Machine-learning estimates, not calculations

Fm-3m PaN(100) covered by Pm-3m Fe4N(100) by estimated r2SCAN+rVV10 → work of separation 3.41 J/m²
P63mc CdS(0001)B covered by R-3m Ge4As2Te7(0001) by estimated r2SCAN+rVV10 → work of separation 0.4 J/m²
P4/mmm PdHg(111) on Pm-3m RuAl(110) by estimated r2SCAN+rVV10 → work of separation 2.92 J/m²
Pm-3m Sr3BiN(100) covered by P21/c TaON(100) by estimated r2SCAN+rVV10 → work of separation 2 J/m²
Pm-3m ZrRu(100) on P63/mmc Nd(0001) by estimated r2SCAN+rVV10 → work of separation 3.68 J/m²
P4/mmm TaRu(110) covered by P63/mmc Ti2GaC(0001) by estimated r2SCAN+rVV10 → work of separation 5.16 J/m²
Pnma Ru4Si3(001) covered by Fm-3m Rh(100) by estimated r2SCAN+rVV10 → work of separation 4.98 J/m²
I4/mmm Bi2O2Te(101) covered by Fm-3m LaH2(111) by estimated r2SCAN+rVV10 (remark: this method failed a lab check: work of separation) → work of separation 1.47 J/m²
F-43m BN(110) covered by Immm Rb2PtS2(011) by estimated r2SCAN+rVV10 → work of separation 0.49 J/m²
I4/mcm Ta2B(211) covered by Fm-3m Al(100) by estimated r2SCAN+rVV10 → work of separation 3.76 J/m²
Pnna GeAsSe(001) covered by Pbca HfO2(010) by estimated r2SCAN+rVV10 → work of separation 0.49 J/m²
Cmcm NbB(001) on P-3m1 Sc2C(0001) by estimated r2SCAN+rVV10 → work of separation 3 J/m²
Pb(001) on a HfC(001) substrate by estimated r2SCAN+rVV10 (remark: this method has passed no lab check, and failed one on pairs that react) → work of separation 1.05 J/m²
R-3m TlErS2(0001) on P42/mnm TiO2(110) by estimated r2SCAN+rVV10 → work of separation 0.25 J/m²
P63mc InN(11-20) covered by Pm-3m YB6(110) by estimated r2SCAN+rVV10 (remark: this method failed a lab check: work of separation) → work of separation 2.58 J/m²
Ni(111) on SrF2(111) (fluorite structure) by estimated r2SCAN+rVV10 (remark: this method failed a lab check: a work of adhesion's change between two substrates) → work of separation 0.55 J/m²
Pnma SrHfO3(010) covered by I4/mmm Hf3Te2(001) by estimated r2SCAN+rVV10 (remark: this method failed a lab check: work of separation) → work of separation 0.45 J/m²
P-3m1 HfS2(0001) covered by Pm-3n Mo3Ge(111) by estimated r2SCAN+rVV10 (remark: this method failed a lab check: work of separation) → work of separation 1.68 J/m²
Pnma Pt2Ge3(100) covered by Pnma Ni2Si(001) by estimated r2SCAN+rVV10 → work of separation 3.12 J/m²
P4/mcc TaTe4(110) covered by Fm-3m HfN(100) by estimated r2SCAN+rVV10 → work of separation 1.04 J/m²
Al3Sc(111) on a MgB2(10−11) substrate by estimated r2SCAN+rVV10 (remark: this method has passed no lab check, and failed one on pairs that react) → work of separation 2.5 J/m²
Fd-3m LuIr2(100) covered by Fm-3m HfN(100) by estimated r2SCAN+rVV10 → work of separation 3.16 J/m²
P63/mcm Zr5Si3(10-11) covered by Fm-3m Au(110) by estimated r2SCAN+rVV10 → work of separation 3.55 J/m²
Fd-3m LaPt2(110) covered by Fm-3m Yb(100) by estimated r2SCAN+rVV10 → work of separation 2.7 J/m²
Ir(111) on a MgF2(110) substrate by estimated r2SCAN+rVV10 (remark: this method failed a lab check: a work of adhesion's change between two substrates) → work of separation 0.59 J/m²
R-3m MgCN2(01-12) covered by C2/m Ni3Sn4(100) by estimated r2SCAN+rVV10 (remark: this method failed a lab check: work of separation) → work of separation 0.94 J/m²
Fe(110) on LaScO3(010) (orthorhombic perovskite structure) by estimated r2SCAN+rVV10 (remark: this method failed a lab check: a work of adhesion's change between two substrates) → work of separation 1.68 J/m²
Sn(100) on a MgTiO3(10−14) substrate by estimated r2SCAN+rVV10 (remark: this method failed a lab check: a work of adhesion's change between two substrates) → work of separation 0.48 J/m²
P63/mmc Cd(0001) on Pm-3m MgPd(111) by estimated r2SCAN+rVV10 → work of separation 2.2 J/m²
Fm-3m BaS(100) covered by P42/mnm IrO2(100) by estimated r2SCAN+rVV10 (remark: this method failed a lab check: work of separation) → work of separation 1.35 J/m²
P63/mmc Nb2GaC(0001) covered by Fd-3m YPt2(110) by estimated r2SCAN+rVV10 → work of separation 4.35 J/m²
C2/m Pt3Si(110) covered by P63/mmc Ti2InN(0001) by estimated r2SCAN+rVV10 → work of separation 5.45 J/m²